Ta2GeTe2 in P-3m1; ML-r2SCAN+rVV10; orientation-averaged linear expansion coefficient α(300 K): 10 ppm/°C
InPO4 in C2221, O vacancy, in the growth that favours it most; ML-r2SCAN with HSE06 band edges (remark: further charges may be stable); formation energy ΔE_f with the Fermi level at the center of the bandgap: 1.0 eV
Cs6NpTl3Pb3Se10(100) surface in C2/m, no. 12; ML-r2SCAN+rVV10; γ_surf: 0.3 J m-2
Rb2HfO3 in Pnma; ML-r²SCAN; static dielectric constant: 10
Si0.47La0.32Al0.21O1.735 glass; an ML model of a learned potential; mass density (ρ): 3.8 g/cm³
Rb2GeOSe2 in C2/m; ML-r2SCAN, quasi-harmonic to first order; mean linear thermal expansion coefficient at 300 K from r2SCAN: 28 ppm/°C
C22H32N4O4 in P-1, no. 2; ML-r²SCAN; direction-averaged phonon thermal conductivity of the isotopically pure crystal at 300 K from the Boltzmann transport equation with r2SCAN: 1.6 W m⁻¹ K⁻¹
Ir contact to ZnTe(110); ML-r²SCAN; interface energy: 1.5 J m-2